Surrogate-model predictions

alpha-quartz SiO2, As–Si defect pair (As_Si–Si_O)
functional: ML-estimated HSE
remark: shallow levels aren't counted
triple donor level (+2/+3) above Ev: 0.91 eV

monoclinic HfO2, B–B defect pair (B_Hf–B_Hf)
functional: surrogate HSE
complex binding energy (EF = Ev + Eg/2, positive = bound): 0.46 eV